* CaMg2Ga2P4 (No. 166): ML-r2SCAN meta-GGA formation energy from the elements -0.8 eV per atom
* solid solution of zirconium in silver at a temperature of 600 K: ML-r2SCAN meta-GGA free energy of grain boundary segregation -0.1 eV
* Ba0.5Sr0.5TiO3/Sr0.5Pb0.5TiO3, coherently strained to (001)-oriented SrTiO3: an ML model of a dielectric-dependent hybrid with spin–orbit coupling (remark: this method failed a lab check) band offset CBM(Sr0.5Pb0.5TiO3) − CBM(Ba0.5Sr0.5TiO3) 0.1 eV
* CuMnV4O12 (No. 5): ML-HSE06 hybrid DFT estimated band gap 1.9 eV
* Zr3Co contact to Ge(111): ML-r2SCAN with HSE06 band edges (remark: this method failed a lab check) Schottky barrier Φn 0.5 eV
* Sc3YO (No. 63): ML-r2SCAN meta-GGA modulus of rigidity 46 GPa
* KNaWF6 (No. 163): ML-r2SCAN+U electron effective mass m* 34 m0
* Cr5CuGeO16 (No. 63): ML-r2SCAN+U estimated band gap 0.5 eV